# Learned estimates of DFT results for possibly hypothetical materials (not first-principles results)

Nd3AlSe6 (space group Cmc21)
functional: ML-HSEsol
static ε_r: 12.6

Ca3GdGa3P6 (space group P-43m), Ni on Ga's site
functional: ML-r²SCAN+rVV10 with HSE06 band edges
remark: further charges may be stable
(0/-) level relative to the valence band maximum: 0.28 eV

stack of two YCI monolayers
functional: ML-r²SCAN+rVV10
remark: this method failed a lab check
W_sep: 0.238 J m⁻²

V3N2 (space group R-3m)
functional: ML-DFT-r2SCAN
resistivity ρ at 300 K: 30.4 μΩ cm